Lu3Pb on a-ZrO2
functional: ML-r2SCAN meta-GGA
remark: a learned potential made the glass; this method failed a lab check
Φm,eff: 3.55 eV